Properties predicted by machine learning (not first-principles results).

ML-r²SCAN predicts that amorphous SiYMgOx (Si:Y:Mg = 57:37:6) (remark: a learned potential made the glass) has a ΔE_form of -3.25 eV atom⁻¹. ML-r²SCAN+D3 gives amorphous Si–Se–S (9 at.% Si, 81 at.% Se and 10 at.% S) (remark: a learned potential made the glass) a ΔE_form of -0.05 eV atom⁻¹. ML-r²SCAN predicts that amorphous silicon scandium oxide (Sc/(Si+Sc) = 0.05) (remark: a learned potential made the glass) has a ΔE_form of -2.95 eV atom⁻¹. ML-r²SCAN gives amorphous silicon titanium aluminum oxide (Ti/(Si+Ti+Al) = 0.09, Al/(Si+Ti+Al) = 0.09) (remark: a learned potential made the glass) a ΔE_form of -2.95 eV atom⁻¹. ML-r²SCAN+D3 gives amorphous Ge–As–Sb–Te–Se (5 at.% Ge, 15 at.% As, 7 at.% Sb, 56 at.% Te and 17 at.% Se) (remark: a learned potential made the glass) a ΔE_form of 0.05 eV atom⁻¹. ML-r²SCAN+D3 predicts that amorphous As–Se–S (41 at.% As, 2 at.% Se and 57 at.% S) (remark: a learned potential made the glass) has a ΔE_form of -0.05 eV atom⁻¹. ML-r²SCAN+D3 predicts that amorphous Te–S (36 at.% Te and 64 at.% S) (remark: a learned potential made the glass) has a ΔE_form of 0.08 eV atom⁻¹. ML-r²SCAN predicts that amorphous Sc59Al21Si20 oxide (remark: a learned potential made the glass) has a ΔE_form of -3.38 eV atom⁻¹. ML-r²SCAN predicts that amorphous La54As46 oxynitride with 28% N (remark: a learned potential made the glass) has a ΔE_form of -2.39 eV atom⁻¹. ML-r²SCAN predicts that amorphous SiScOx (Si:Sc = 65:35) (remark: a learned potential made the glass) has a ΔE_form of -3.14 eV atom⁻¹. ML-r²SCAN gives amorphous SiLaSrOx (Si:La:Sr = 64:23:13) (remark: a learned potential made the glass) a ΔE_form of -3.18 eV atom⁻¹. ML-r²SCAN+D3 predicts that amorphous Ge–Si–As–Se (32 at.% Ge, 11 at.% Si, 23 at.% As and 34 at.% Se) (remark: a learned potential made the glass) has a ΔE_form of -0.07 eV atom⁻¹.